All values below are estimates from a machine-learned model of what the named method would give, not calculations or measurements. Some random noise has been added.

Evaluating the binding energy (neutral pair relative to its separate neutral parts, positive if bound) for one S atom in place of a host As atom immediately neighbouring an interstitial S atom in BAs (F-43m) with estimated HSE06 gives 2.1 eV.
Checked the estimated r2SCAN+rVV10 interfacial work of separation (both surfaces relaxed, impurity retained by the one that binds it more strongly) for an interface holding 2.9 H atoms per square nanometre between Ag(111) and LaOBr(001) (matlockite structure) (remark: this method failed a lab check: a work of adhesion's change between two substrates) and got 0.5 J/m².
Note on tetragonal zirconia-type HfO2(101) coated with TiAl(101), with B at an areal density of 7.8 nm^-2 at the boundary (remark: this method failed a lab check: a work of adhesion's change between two substrates): relaxed work of separation (cost per unit area of detaching the film, with the impurity on the more favourable face) with estimated r2SCAN+rVV10 is about 1.5 J/m².
Note on an interstitial Cr atom directly beside one Pt atom in place of a host Al atom in Al2O3 (C2/m): pairing energy (isolated neutral defects minus neutral pair, positive if bound) with estimated HSE06 is about 2.49 eV.
For an interstitial Cu atom directly beside a single Na atom replacing Ge in SiGe, the estimated HSE06 neutral-state binding energy is 2.3 eV.
Next is the Al_Ge substitutional defect at the interface between Nb3Au2 and Ge(001) (remark: an idealized interface), where estimated r2SCAN puts the minimum segregation energy (interface minus semiconductor interior, at the most favourable site) at -1.1 eV.
The segregation energy (minimum dopant energy over interface sites minus its energy within the semiconductor) for an interstitial Cr atom at the interface of Cr on Si(111) (remark: an idealized interface), according to estimated r2SCAN, is -3.0 eV.
Using estimated HSE06, we find that the defect binding energy (pair and separate parts all uncharged, positive means bound) for germanium containing the B-on-Ge substitution and Ca occupying one Ge site as nearest neighbours is 0.60 eV.
